Estimated by a model fitted to DFT

A nearest-neighbor Hf_i–H_i pair in monoclinic hafnium(IV) oxide was studied in ML-estimated HSE06 (remark: shallow levels aren't counted), where its trap level Et − Ev (2+/+) equals 4.16 eV. Ta on Si's site next to interstitial Cl in 3C-SiC [F-43m] was studied in ML-predicted HSE06 (remark: shallow levels aren't counted), where its trap level Et − Ev (2+/0) equals 1.59 eV. Within ML-r²SCAN, Hf interstitial migration in GaP (gallium monophosphide) [No. 216] (zinc-blende, 4+ charge state) is found to have a migration barrier of 1.97 eV. Within ML-HSE06, a nearest-neighbor Se_O–Na_Al pair in alpha-aluminum(III) oxide [No. 167] (remark: shallow levels aren't counted) is found to have a trap level Et − Ev (4+/3+) of 0.75 eV. A nearest-neighbor Cu_i–Sn_Ga pair in wurtzite gallium mononitride [No. 186] was studied in ML-estimated HSE06, where its binding energy of the complex (Fermi energy at the conduction band edge, isolated defects minus complex) equals 0.83 eV. A nearest-neighbor Va_Al–Li_Al pair in 2H-aluminium nitride was studied in ML-HSE06 (remark: shallow levels aren't counted), where its trap level Et − Ev (2−/3−) equals 2.9 eV. Within ML-estimated HSE06, Ru interstitial migration in Ge (germanium) [No. 227] (diamond-cubic, neutral charge state) is found to have a migration barrier of 0.74 eV. A nearest-neighbor Te_As–Fe_Ga pair in zinc-blende gallium monoarsenide [No. 216] was studied in ML-HSE06, where its binding energy of the complex (Fermi energy at mid-gap, isolated defects minus complex) equals 0.59 eV. A nearest-neighbor N_i–Ba_Si pair in HfSiO4 (hafnium(IV) silicate) [No. 141] was studied in ML-predicted HSE06 (remark: shallow levels aren't counted), where its trap level Et − Ev (0/−) equals 2.84 eV. Within surrogate HSE06, a nearest-neighbor Ga_Zn–Cd_In pair in InGaZnO4 (indium gallium zinc oxide) [No. 10] (alloy with ordered site occupancy) is found to have a binding energy of the complex ((Cd_In-Ga_Zn)^{+} formed from Cd_In^{0} + Ga_Zn^{+}, isolated defects minus complex) of 0.08 eV. Within estimated HSE06, a nearest-neighbor Cr_i–Y_Zr pair in HfZrO4 (hafnium zirconate) [No. 7] (alloy with ordered site occupancy) (remark: shallow levels aren't counted) is found to have a trap level Et − Ev (2−/3−) of 5.34 eV. C on Ge's site next to Ni on Ge's site in α-quartz GeO2 [P3121] was studied in estimated HSE06, where its binding energy of the complex (neutral pair from neutral constituents, isolated defects minus complex) equals 0.65 eV. Within ML-predicted r²SCAN, I interstitial migration in ZrSiO4 (zirconium(IV) silicate) [No. 141] (zircon-type, 1- charge state) is found to have a migration barrier of 0.26 eV. Within ML-predicted HSE06, a nearest-neighbor Li_i–K_i pair in alpha-quartz silicon(IV) oxide is found to have a binding energy of the complex (neutral pair from neutral constituents, isolated defects minus complex) of 3.83 eV. A nearest-neighbor Li_Si–C_Si pair in β-trisilicon tetranitride was studied in ML-estimated HSE06 (remark: shallow levels aren't counted), where its trap level Et − Ev (3−/5−) equals 5.36 eV. Within surrogate HSE06, a nearest-neighbor Ni_Sr–Nb_Ti pair in tetragonal strontium titanium trioxide (remark: shallow levels aren't counted) is found to have a trap level Et − Ev (+/0) of 2.64 eV. A nearest-neighbor Fe_i–Cl_O pair in wurtzite zinc monoxide was studied in ML-HSE06, where its binding energy of the complex (neutral pair from neutral constituents, isolated defects minus complex) equals -0.14 eV. Within ML-estimated HSE06, Ag on Si's site next to Ge on Si's site in diamond cubic Si [Fd-3m] is found to have a binding energy of the complex ((Ag_Si-Ge_Si)^{+} formed from Ag_Si^{+} + Ge_Si^{0}, isolated defects minus complex) of 0.14 eV. A nearest-neighbor In_Al–Hf_Al pair in rhombohedral perovskite lanthanum aluminium oxide was studied in surrogate HSE06 (remark: shallow levels aren't counted), where its trap level Et − Ev (2+/+) equals 0.07 eV. A nearest-neighbor Cr_i–Y_Zr pair in monoclinic zirconium(IV) oxide was studied in ML-predicted HSE06 (remark: shallow levels aren't counted), where its trap level Et − Ev (−/2−) equals 4.97 eV. Within ML-estimated HSE06, Ag migration by the interstitial mechanism in In2O3 [Ia-3] (bixbyite, charge +2) is found to have a migration barrier of 0.74 eV.